Approximate values: calculated results with some random noise added.

Here the highest saddle-point energy for solute jumps for Zn-vacancy-assisted migration of Zn-site Na in wurtzite ZnO (triply negative) (remark: The guest and the vacancy have formal charges of one sign, so they may repel, and be kept together only by the definition) is given by approximate hybrid DFT (HSE06) as about 0.9 eV.
We consider N-vacancy-assisted migration of N-site F in rocksalt ZrN, for which the approximate DFT (r2SCAN) highest saddle-point energy for solute jumps is 0.6 eV.
The approximate DFT (r2SCAN) value of the highest saddle-point energy for solute jumps for Co-vacancy-assisted migration of Co-site Ru in hcp Co is 0.4 eV.
The predicted highest saddle-point energy for solute jumps for Al-vacancy-assisted migration of Al-site Hf in θ-Al₂O₃ (doubly negative), using approximate hybrid DFT (HSE06), is about 1.89 eV.
The approximate hybrid DFT (HSE06) data give the highest saddle-point energy for solute jumps for Sn-vacancy-assisted migration of Sn-site Mg in rutile SnO₂ (net charge -6) (remark: r2SCAN's barrier changed by -0.51 eV from the smaller supercell to the larger, so it may not be converged in the cell's size; The guest and the vacancy have formal charges of one sign, so they may repel, and be kept together only by the definition; In r2SCAN a form with the empty site further from the guest, or the host further rearranged, lies up to 1.0 eV below the lowest compact form; In r2SCAN, at the lowest form, a mostly filled level lies 0.35 eV above the host's conduction edge, so with that method's gap the defect may not hold this charge there) as about 1.26 eV.
The table lists the approximate hybrid DFT (HSE06) highest saddle-point energy for solute jumps for Hf-vacancy-assisted migration of Hf-site La in monoclinic HfO₂ (net charge -5) as 3.08 eV.
Checked the approximate DFT (r2SCAN) highest saddle-point energy for solute jumps for Sn migration by the vacancy mechanism in TiO2 (I41/amd, anatase, on Ti's site, paired with a vacancy of Ti, charge -4) (remark: The r2SCAN search in 96 sites also met a path whose top is at only about 2.1 eV) and got 1.88 eV.
For Cu migration by the vacancy mechanism in ZnTe (F-43m, zinc-blende, on Zn's site, paired with a vacancy of Zn, charge -3) (remark: The guest and the vacancy have formal charges of one sign, so they may repel, and be kept together only by the definition), the highest saddle-point energy for solute jumps at the approximate hybrid DFT (HSE06) level of theory is 1.65 eV.
Question: For Ti migration by the vacancy mechanism in MgO (Fm-3m, rock-salt, on Mg's site, paired with a vacancy of Mg, charge 0), what is the highest saddle-point energy for solute jumps in approximate hybrid DFT (HSE06)? Answer: 2.86 eV.
The short answer is that the approximate DFT (r2SCAN) highest saddle-point energy for solute jumps for Zn migration by the vacancy mechanism in Ti (P63/mmc, hcp, on Ti's site, paired with a vacancy of Ti) is about 0.8 eV.
In the approximate DFT (r2SCAN) description of Ni migration by the vacancy mechanism in Cu (Fm-3m, fcc, on Cu's site, paired with a vacancy of Cu), the highest saddle-point energy for solute jumps is about 0.47 eV.
Applied to Au-vacancy-assisted migration of Au-site Ta in fcc Au, approximate DFT (r2SCAN) gives the highest saddle-point energy for solute jumps as about 2.0 eV.
According to approximate hybrid DFT (HSE06), the highest saddle-point energy for solute jumps for Si-vacancy-assisted migration of Si-site Te in diamond-cubic Si (net charge 0, unpaired electrons: 2) (remark: If the spin changes on the way, to 0 unpaired electrons, the barrier in r2SCAN could be as low as 1.95 eV; If the spin changes on the way, to 0 unpaired electrons, the barrier in HSE06 could be as low as 1.97 eV) equals 0.61 eV.
The highest saddle-point energy for solute jumps for Al-vacancy-assisted migration of Al-site Ge in corundum Al₂O₃ (doubly negative), according to approximate hybrid DFT (HSE06), is about 2.30 eV.
System: Ge-vacancy-assisted migration of Ge-site Y in rutile GeO₂ (net charge -5) (remark: The guest and the vacancy have formal charges of one sign, so they may repel, and be kept together only by the definition); functional: approximate hybrid DFT (HSE06); highest saddle-point energy for solute jumps: 3.1 eV.
In the case of Se migration by the vacancy mechanism in ZnTe (F-43m, zinc-blende, on Te's site, paired with a vacancy of Te, charge 0), the highest saddle-point energy for solute jumps from approximate DFT (r2SCAN) is about 1.47 eV.
The highest saddle-point energy for solute jumps obtained with approximate DFT (r2SCAN) for Nb-vacancy-assisted migration of Nb-site Al in bcc Nb is about 0.0 eV.
Question: For Te-vacancy-assisted migration of Te-site P in zincblende ZnTe (singly positive), what is the highest saddle-point energy for solute jumps in approximate DFT (r2SCAN)? Answer: about 2.6 eV.
